Machine-learning estimates, not calculations

Q: What does estimated DFT-HSE06 give for a complex of a B substitutional on Si and a Be substitutional on Si in α-quartz SiO2 (space group P3_221)?
A: The pair binding energy for (B(Si)–Be(Si))⁻ formed from B(Si)⁻ + Be(Si)⁰ (energy cost of separating the pair) is 1.43 eV.

Task: estimate the ML-estimated DFT-HSE06 result for v(O)-mediated S(O) diffusion in HfO2 (space group Pca2_1) (polar orthorhombic, doubly negative).
Answer: migration barrier 3.29 eV

Task: estimate the ML-DFT-r2SCAN result for Fe interstitial migration in WSe2 (space group P6_3/mmc) (bulk 2H, singly positive).
Answer: migration barrier 0.88 eV

Task: estimate the ML-DFT-HSE06 result for a complex of a Li interstitial defect and a vanadium interstitial defect in diamond cubic Si (space group Fd-3m).
Answer: pair binding energy for neutral defects (energy cost of separating the pair) 0.65 eV

Task: estimate the estimated DFT-HSE06 result for v(Si)-mediated Co(Si) diffusion in SiC (space group P6_3mc) (4H, singly negative).
Answer: migration barrier 4 eV

Task: estimate the ML-predicted DFT-HSE06 result for a complex of a P substitutional on O and a Na interstitial defect in sapphire (Al2O3) (remark: shallow levels aren't counted).
Answer: charge-state transition level (2+/+) under the CBM 5.69 eV

Q: What does surrogate DFT-HSE06 give for a complex of a C substitutional on Zr and a Se substitutional on O in baddeleyite (ZrO2)?
A: The pair binding energy for neutral defects (energy cost of separating the pair) is 2.07 eV.

Q: What does estimated DFT-HSE06 give for a complex of a C substitutional on N and a Ca substitutional on Si in β-Si3N4 (space group P6_3/m)?
A: The pair binding energy for (C(N)–Ca(Si))⁺ formed from C(N)⁺ + Ca(Si)⁰ (energy cost of separating the pair) is 1.89 eV.